Estimates, from a fitted model

Columns: ML-estimated thermal conductivity [W/(m K)]; ML-estimated volume per atom [Å³]; ML-estimated fusion temperature [K]; ML-estimated formation enthalpy [eV/atom]
Sc0.75Gd1.25Si2S7: 1.27 21.9 1400 -1.49
Rh0.8Cr0.2O2: 8.6 10.39 1500 -1.05
Nd2PbS4: 1.02 23.7 1700 -1.83
Mg0.89Zn0.11O: 9.4 9.37 2400 -2.97
sulfur tetrabromide: 0.98 32.7 310 -0.13
AgMg2NaSe3: 0.90 23.5 1200 -1.15
Sc0.49Ga1.51C2O7: 3.19 11.32 1200 -2.02
CuNaS: 1.55 17.22 1200 -0.81
Al0.8B0.2N: 12.6 9.71 2100 -1.50
Sb0.95Bi0.05Br3: 0.434 34.3 420 -0.63
V3CoS6: 2.88 15.88 1400 -1.00
Tc2Bi0.15As2.85: 3.79 16.75 1600 -0.27
Si3N3.71O0.176Se0.044: 33.0 11.25 2200 -1.32
Ag3TaS2.81Se1.19: 0.69 26.0 1100 -0.52
Na3P7Sn: 1.75 22.7 860 -0.35
Cs3Nd2I6Cl3: 0.381 41.9 950 -1.99
EuOSbSe2: 1.22 22.6 1200 -1.60
GeMg2N4Ti: 9.4 11.97 1900 -1.07
Na0.13Ag0.87AlS2: 0.75 21.0 1300 -0.98
NaTeTl: 0.52 31.3 810 -0.60
Na2O3: 3.00 12.95 720 -1.07
Gd2.84Pb0.16Fe5O12 (space group Ia-3d): 4.30 12.13 1800 -2.49
Hg3Ho: 23.6 22.5 1100 -0.45
AgEuOSe: 1.43 18.81 1500 -1.87